Within ML-DFT-r2SCAN, NiGa on 4H-SiC(0001) is found to have an interfacial energy of 1.6 J m⁻².

Within ML-DFT-r2SCAN, Mn dissolved in Pd at 500 K is found to have an intergranular segregation free energy of 0.0 eV.

Within ML-DFT-PBEsol, a Nb3Ru(10-17) slab (R-3m) is found to have a surface energy per unit area of 2.8 J m⁻².

Within ML-r2SCAN with HSE06 band edges, the Al_Si defect in BeZnSi2N4 (I-4) (remark: further charges may be stable) is found to have a transition level ε(0/−) measured from the VBM of 0.9 eV.